Calculated results with some random noise added

crystal	symmetry	system	theory	remark	result
SiC	P63mc	interstitial As diffusion, 4H, charge +3	approximate r2SCAN	-	diffusion barrier (within the (0 0 1) plane) 2.75 eV
wurtzite AlN	P63mc	Ge_Al substitution paired with interstitial nitrogen	approximate HSE06	-	binding energy (positive if they attract) (Ge_Al(+1) + N_i(0) → Ge_Al–N_i(+1)) 0.15 eV
diamond cubic Si	Fd-3m	single As atom replacing Si with one O atom in an interstitial position as its nearest neighbour	approximate HSE06	-	binding energy for As_Si(+1) + O_i(0) → As_Si–O_i(+1) 0.48 eV
CdTe	F-43m	Be hopping via vacancies, zinc-blende, on Cd's site, paired with a vacancy of Cd, charge -2	approximate HSE06	The lowest form's or the saddle's largest moves, in the smaller cell and then in HSE06, add up to over 0.8 Å, so HSE06's value is less sure	migration enthalpy (in all three dimensions) 1.08 eV
LaAlO3	-	+2 state of mobile interstitial Ca, rhombohedral	approximate r2SCAN	-	kinetic barrier to long-range diffusion (along [1 2 -1]) 1.43 eV
Ag	Fm-3m	vacancy-assisted Au on Ag sites (with V_Ag), fcc	approximate r2SCAN	-	rate-limiting migration barrier (in all three dimensions) 0.51 eV
Si3N4	-	B_int^-1, β-phase	approximate r2SCAN	-	kinetic barrier to long-range diffusion (along [0 0 1]) 1.16 eV
GeO2	P3121	F migration by the vacancy mechanism, α-quartz, on O's site, paired with a vacancy of O, charge +3	approximate HSE06	The guest and the vacancy have formal charges of one sign, so they may repel, and be kept together only by the definition; In r2SCAN a form with the empty site further from the guest, or the host further rearranged, lies up to 0.2 eV below the lowest compact form	kinetic barrier to long-range diffusion (along [0 0 1]) 2.3 eV
monoclinic HfO2	P21/c	In on Hf's site next to Mg on Hf's site	approximate HSE06	-	complex binding energy for total charge -3 -0.15 eV
SrTiO3	I4/mcm	H migration by the interstitial mechanism, tetragonal, charge +1	approximate r2SCAN	-	migration energy (in all three dimensions) 1.07 eV
alpha-quartz SiO2	P3221	N in place of one O atom paired with a H_i interstitial	approximate HSE06	-	stabilization energy of the pair in N_O(-1) + H_i(+1) → N_O–H_i(0) 4.04 eV
fluorite CaF2	-	1NN complex of an empty Ca lattice site with substitutional O on the F site	approximate HSE06	O_F–v_Ca(-3) may not be converged; O_F–v_Ca can rearrange into a lower defect	location of ε(-2/-3) above the valence band edge 6.13 eV
hafnon (HfSiO4)	-	nearest-neighbor pair of a N_O substitution and substitutional aluminum on the silicon sublattice	approximate HSE06	-	-1/-2 transition level relative to the CBM (downward) 3.84 eV
wurtzite GaN	P63mc	C_N-Fe_Ga complex	approximate HSE06	-	binding energy (positive if they attract) (C_N(0) + Fe_Ga(0) → C_N–Fe_Ga(0)) 0.68 eV
HfZrO4	Pc	complex of La on the Zr site and Si at a Hf site, an ordered alloy	approximate HSE06	the host may rearrange around La_Zr–Si_Hf(+1); the host may rearrange around La_Zr–Si_Hf(+2)	E(+2/+1) − E_VBM 0.29 eV
BN	-	Al_i^+1, hexagonal	approximate r2SCAN	-	rate-limiting migration barrier (within the (0 0 1) plane) 1.02 eV
bixbyite Y2O3	-	Al_Y substitution beside aluminum substituting for yttrium	approximate HSE06	-	CBM-referenced depth of ε(+1/0) 4.58 eV
zinc-blende GaAs	F-43m	vacancy on the As sublattice immediately neighbouring O at a site normally held by As	approximate HSE06	O_As–v_As(-2) can rearrange into a lower defect; the host may rearrange around O_As–v_As(-2); O_As–v_As can rearrange into a lower defect; the host may rearrange around O_As(-1); v_As can rearrange into a lower defect	binding energy (positive if they attract) (O_As(-1) + v_As(-1) → O_As–v_As(-2)) 0.81 eV
cuprite (Cu2O)	-	N on O's site next to a vacancy of O	approximate HSE06	-	binding energy for E_F pinned at mid-gap 0.2 eV
α-Al2O3	R-3c	one Cl atom in place of a host O atom directly beside the Hf_Al substitutional defect	approximate HSE06	Cl_O–Hf_Al(0) has rearranged away from the named sites; the host may rearrange around Cl_O–Hf_Al(0)	neutral-state association energy 1.91 eV
cubic In2O3	-	complex of Zn at an In site and a vacancy on the In site	approximate HSE06	the host may rearrange around Zn_In–v_In(+2); the host may rearrange around Zn_In(+1); the host may rearrange around v_In(+1)	energy gain upon Zn_In(+1) + v_In(+1) → Zn_In–v_In(+2) 1.06 eV
diamond-cubic Ge	Fd-3m	Ga atom occupying a Ge site next to Sn substituting for Ge	approximate HSE06	-	stabilization energy of the pair in Ga_Ge(-1) + Sn_Ge(0) → Ga_Ge–Sn_Ge(-1) -0.26 eV
beta-Ga2O3	-	Ti substituting for Ga beside substitutional Hf on the Ga sublattice	approximate HSE06	-	binding energy (positive if they attract) (Fermi level at mid-gap) -0.29 eV
monoclinic ZrO2	-	Y on Zr's site next to Y on Zr's site	approximate HSE06	the host may rearrange around Y_Zr–Y_Zr(+1)	+1/0 thermodynamic level below the CBM 4.91 eV